Estimated by a model fitted to DFT

surrogate HSE predicts that a pair made of a Ga vacancy and a native O interstitial in monoclinic gallium oxide has a binding energy Eb (> 0 is attractive) for neutral defects of 2.35 eV.